monoclinic MnUF6·3H2O in No. 15 | ML-r²SCAN+U | ΔEf -2.3 eV atom⁻¹
Pt3Te4 contact to diamond (110) | ML-r²SCAN with HSE06 band edges (remark: this method failed a lab check) | Schottky barrier to the conduction band 3.9 eV
Bi (0001) bonded to Ta2O5 (110) | ML-r²SCAN+rVV10 (remark: this method failed a lab check) | ideal work of separation (W_sep) 0.4 J m-2
orthorhombic Ca3YN3 in No. 65 | ML-r2SCAN | mean linear CTE at 300 K 11 ppm/K
a-As58S33Sb9 | ML-r²SCAN+D3 (remark: a learned potential made the glass) | energy of formation (E_form) 0.0 eV atom⁻¹
a-Te63P27In10 | ML-r²SCAN+rVV10 (remark: a learned potential made the glass) | elastic modulus (E) 22 GPa
rhombohedral ZrPdCu4 in No. 160 | ML-r2SCAN | shear modulus of elasticity 65 GPa
TiN(001) on LaOBr(001) (matlockite structure) | ML-r²SCAN+rVV10 (remark: this method failed a lab check) | ideal work of separation (W_sep) 0.3 J m-2
orthorhombic Sr2ZnZrS5(110) surface in No. 36, from the bulk band edges | ML-HSE06 | ionisation energy 6.4 eV
tetragonal LiAsN2 in No. 122 | ML-r2SCAN | ΔEf -0.3 eV atom⁻¹
Al0.875Ga0.125Sb/MgS0.4375Te0.5625 on InP(001) | ML-HSE06+SOC (remark: this method failed a lab check) | valence band lineup (Al0.875Ga0.125Sb measured from MgS0.4375Te0.5625) 1.5 eV
YMo6S8 in R-3, (07-72) surface | ML-r²SCAN+rVV10 | work function 5.1 eV